These calculated values have been blurred a little, so none is exact

rutile GeO2 [P4_2/mnm], defect pair of an O-site vacancy and F replacing O by approximate hybrid DFT (HSE06) => binding energy (F_{O}⁺ + V_{O}⁰ ⇌ (F_{O}–V_{O})⁺, positive if bound) 1.05 eV